ML estimates (not first-principles results).

According to ML-HSE06 on a learned potential's paths, oxygen vacancy hopping in calcium zirconate (CaZrO3) (Pnma) (ion charge: -2, path: the easiest) has a migration energy ΔE_m of 0.6 eV.
At the ML-HSE06 on a learned potential's paths level, germanium vacancy hopping in GeSi7O16 (Immm) (ion charge: 2, path: the easiest) shows a migration energy ΔE_m of 3.0 eV.
At the ML-r2SCAN on a learned potential's paths level, Fe migration by the vacancy mechanism in Mn3TiFe4 (Pm-3m) (path: the easiest) shows a migration energy ΔE_m of 1.3 eV.
According to ML-r2SCAN on a learned potential's paths, gallium hopping between interstitial positions in NiGaGe (P4/nmm) (path: the easiest) has a migration energy ΔE_m of 0.4 eV.
At the ML-r2SCAN on a learned potential's paths level, Y migration by the interstitial mechanism in Y3Rh2Si3 (I4/mcm) (path: the easiest) shows a migration energy ΔE_m of 0.8 eV.
At the ML-r2SCAN on a learned potential's paths level, radium vacancy hopping in Ra2ZrTiO6 (Fm-3m) (ion charge: 2, path: the easiest) shows a migration energy ΔE_m of 4.6 eV.
At the ML-r2SCAN on a learned potential's paths level, calcium hopping between interstitial positions in scheelite calcium tungstate (ion charge: 2, path: the easiest) shows a migration energy ΔE_m of 0.5 eV.
At the ML-HSE06 on a learned potential's paths level, lanthanum vacancy hopping in lanthanum orthotellurate (La2TeO6) (P4_1) (ion charge: 2, path: the easiest) shows a migration energy ΔE_m of 2.0 eV.
According to ML-r2SCAN on a learned potential's paths, Ca migration by the interstitial mechanism in Ca5(PO4)3F (P63/m) (charge: 2, path: the easiest) has a migration energy ΔE_m of 1.2 eV.
According to ML-r2SCAN on a learned potential's paths, rubidium vacancy hopping in Rb2B2PbSe3O9F4 (P4/nmm) (ion charge: 1, path: the easiest) has a migration energy ΔE_m of 0.8 eV.
At the ML-HSE06 on a learned potential's paths level, Cu migration by the vacancy mechanism in Cu2HgSiS4 (Pmn21) (charge: 1, path: the easiest) shows a migration energy ΔE_m of 0.8 eV.
At the ML-r2SCAN on a learned potential's paths level, zinc vacancy hopping in Zn2Si3O8 (P4_332) (ion charge: 2, path: the easiest) shows a migration energy ΔE_m of 0.7 eV.
According to ML-HSE06 on a learned potential's paths, indium vacancy hopping in InAuO3 (Pbcm) (ion charge: 3, path: the easiest) has a migration energy ΔE_m of 2.0 eV.
At the ML-r2SCAN on a learned potential's paths level, boron vacancy hopping in Hf3Mg4Al2B15 (P6_3mc) (path: the easiest) shows a migration energy ΔE_m of 1.9 eV.
At the ML-r2SCAN on a learned potential's paths level, Ga migration by the interstitial mechanism in Sc35Al5Ga16 (Ibam) (path: the easiest) shows a migration energy ΔE_m of 0.9 eV.
According to ML-r2SCAN on a learned potential's paths, calcium vacancy hopping in Ca2In2O5 (Pnma) (ion charge: 2, path: the easiest) has a migration energy ΔE_m of 1.4 eV.
At the ML-HSE06 on a learned potential's paths level, oxygen vacancy hopping in Rb4OTe (Cmcm) (ion charge: -2, path: the easiest) shows a migration energy ΔE_m of 1.1 eV.
According to ML-r2SCAN+U on a learned potential's paths, zinc vacancy hopping in Zn30PdCrO32 (Pmmn) (ion charge: 2, path: the easiest) has a migration energy ΔE_m of 1.0 eV.
According to ML-r2SCAN on a learned potential's paths, vanadium hopping between interstitial positions in VBe7Sn8Sb16 (P1) (ion charge: 3, path: the easiest) has a migration energy ΔE_m of 1.0 eV.
At the ML-r2SCAN on a learned potential's paths level, iridium hopping between interstitial positions in V2IrC (P6_3/mmc) (path: the easiest) shows a migration energy ΔE_m of 0.8 eV.
At the ML-r2SCAN on a learned potential's paths level, Se migration by the interstitial mechanism in YCu3SiHgSeS5 (R3) (charge: 1, path: the easiest) shows a migration energy ΔE_m of 0.4 eV.
At the ML-r2SCAN on a learned potential's paths level, rhodium vacancy hopping in NbRhAs (Pnma) (path: the easiest) shows a migration energy ΔE_m of 2.0 eV.
At the ML-r2SCAN on a learned potential's paths level, lithium hopping between interstitial positions in IrLi2 (I4/mcm) (path: the easiest) shows a migration energy ΔE_m of 0.1 eV.
According to ML-HSE06 on a learned potential's paths, zinc vacancy hopping in zinc metagermanate (ZnGeO3) (R-3) (ion charge: 2, path: the easiest) has a migration energy ΔE_m of 0.7 eV.